Calculated results with some random noise added

approximate HSE run on monoclinic ZrO2 [P21/c], Ti on Zr's site next to a vacancy of Zr (remark: Ti_Zr–v_Zr can rearrange into a lower defect; v_Zr can rearrange into a lower defect) finished: complex binding energy for Ti_Zr⁰ + Va_Zr⁴⁻ -> (Ti_Zr–Va_Zr)⁴⁻ (isolated defects minus complex) = 0.57 eV
approximate HSE run on CuAu-I ordered In0.5Ga0.5As, complex formed by tin substituting for indium and tin substituting for indium (SnIn–SnIn), an ordered alloy (remark: Sn_In–Sn_In(+2) can rearrange into a lower defect) finished: complex binding energy for Sn_In⁺ + Sn_In⁺ -> (Sn_In–Sn_In)²⁺ (isolated defects minus complex) = -0.42 eV
approximate HSE run on 4H-silicon carbide, complex formed by interstitial fluorine and interstitial oxygen (F_i–O_i) finished: complex binding energy for F_i⁻ + O_i⁰ -> (F_i–O_i)⁻ (isolated defects minus complex) = 1.13 eV
approximate HSE run on monoclinic hafnium oxide [P21/c], complex formed by lanthanum substituting for hafnium and a vacant oxygen site (LaHf–VO) finished: complex binding energy for La_Hf⁰ + Va_O²⁺ -> (La_Hf–Va_O)²⁺ (isolated defects minus complex) = 0.52 eV
approximate HSE run on c-boron nitride, complex formed by carbon substituting for boron and sulfur substituting for nitrogen (CB–SN) (remark: C_B–S_N(0) can rearrange into a lower defect; C_B–S_N can rearrange into a lower defect) finished: complex binding energy for C_B⁻ + S_N⁺ -> (C_B–S_N)⁰ (isolated defects minus complex) = 1.85 eV
approximate HSE run on wurtzite gallium nitride, complex formed by boron substituting for gallium and oxygen substituting for nitrogen (BGa–ON) finished: complex binding energy for neutral defects (isolated defects minus complex) = 0.74 eV
approximate HSE run on HfZrO4 [Pc], Sr on Hf's site next to interstitial H, an ordered alloy finished: complex binding energy for n-type limit, E_F = E_c (isolated defects minus complex) = 0.46 eV
approximate HSE run on C [Fd-3m], B on C's site next to O on C's site finished: complex binding energy for B_C⁻ + O_C⁻ -> (B_C–O_C)²⁻ (isolated defects minus complex) = 0.17 eV
approximate HSE run on zincblende gallium arsenide, complex formed by selenium substituting for arsenic and selenium substituting for arsenic (SeAs–SeAs) finished: complex binding energy for Se_As⁺ + Se_As⁺ -> (Se_As–Se_As)²⁺ (isolated defects minus complex) = -0.39 eV
approximate HSE run on β-Ga2O3 [C2/m], Ge on Ga's site next to a vacancy of Ga (remark: the host may rearrange around Ge_Ga–v_Ga(+1); v_Ga can rearrange into a lower defect) finished: complex binding energy for Ge_Ga⁺ + Va_Ga⁰ -> (Ge_Ga–Va_Ga)⁺ (isolated defects minus complex) = -0.1 eV
approximate HSE run on zincblende zinc selenide [F-43m], complex formed by nitrogen substituting for selenium and nitrogen substituting for selenium (NSe–NSe) finished: complex binding energy for neutral defects (isolated defects minus complex) = 0.43 eV
approximate HSE run on rutile germanium dioxide, complex formed by aluminum substituting for germanium and gallium substituting for germanium (AlGe–GaGe) finished: complex binding energy for Al_Ge⁰ + Ga_Ge⁻ -> (Al_Ge–Ga_Ge)⁻ (isolated defects minus complex) = 0.06 eV
approximate HSE run on α-alumina [R-3c], complex formed by lanthanum substituting for aluminum and a vacant aluminum site (LaAl–VAl) (remark: La_Al–v_Al(-3) may not be converged; La_Al–v_Al can rearrange into a lower defect; v_Al can rearrange into a lower defect) finished: complex binding energy for La_Al⁰ + Va_Al³⁻ -> (La_Al–Va_Al)³⁻ (isolated defects minus complex) = 0.89 eV
approximate HSE run on diamond cubic Si [Fd-3m], C on Si's site next to In on Si's site finished: complex binding energy for C_Si⁰ + In_Si⁻ -> (C_Si–In_Si)⁻ (isolated defects minus complex) = 0.92 eV
approximate HSE run on wurtzite AlN [P63mc], Zr on Al's site next to a vacancy of Al (remark: v_Al can rearrange into a lower defect) finished: complex binding energy for Zr_Al⁺ + Va_Al³⁻ -> (Zr_Al–Va_Al)²⁻ (isolated defects minus complex) = 2.37 eV
approximate HSE run on MgO [Fm-3m], Li on Mg's site next to Li on Mg's site finished: complex binding energy for neutral defects (isolated defects minus complex) = 0.21 eV
approximate HSE run on InGaZnO4 (IGZO) [P2/m], complex formed by tin substituting for gallium and interstitial fluorine (Sn_Ga–F_i), an ordered alloy (remark: F_i can rearrange into a lower defect) finished: complex binding energy for Sn_Ga⁺ + F_i⁰ -> (Sn_Ga–F_i)⁺ (isolated defects minus complex) = 0.58 eV
approximate HSE run on cubic yttrium oxide, complex formed by nitrogen substituting for oxygen and nitrogen substituting for oxygen (NO–NO) finished: complex binding energy for N_O⁺ + N_O²⁺ -> (N_O–N_O)³⁺ (isolated defects minus complex) = 4.1 eV
approximate HSE run on rhombohedral LaAlO3 [R-3c], N on O's site next to a vacancy of O finished: complex binding energy for N_O⁺ + Va_O²⁺ -> (N_O–Va_O)³⁺ (isolated defects minus complex) = 0.32 eV
approximate HSE run on zircon-type hafnium silicate, complex formed by phosphorus substituting for silicon and titanium substituting for hafnium (PSi–TiHf) finished: complex binding energy for P_Si⁺ + Ti_Hf⁻ -> (P_Si–Ti_Hf)⁰ (isolated defects minus complex) = 0.59 eV
approximate HSE run on rutile tin dioxide, complex formed by a vacant oxygen site and a vacant oxygen site (VO–VO) finished: complex binding energy for E_F = E_v + E_g/2 (isolated defects minus complex) = -0.82 eV
approximate HSE run on fluorite calcium fluoride, complex formed by the fluorine self-interstitial and interstitial hydrogen (F_i–H_i) finished: complex binding energy for F_i⁻ + H_i⁻ -> (F_i–H_i)²⁻ (isolated defects minus complex) = 0 eV
approximate HSE run on bixbyite In2O3 [Ia-3], Ti on In's site next to a vacancy of O finished: complex binding energy for Ti_In⁺ + Va_O²⁺ -> (Ti_In–Va_O)³⁺ (isolated defects minus complex) = -0.49 eV
approximate HSE run on ZB indium phosphide, complex formed by sulfur substituting for phosphorus and interstitial hydrogen (S_P–H_i) finished: complex binding energy for n-type limit, E_F = E_c (isolated defects minus complex) = 0.56 eV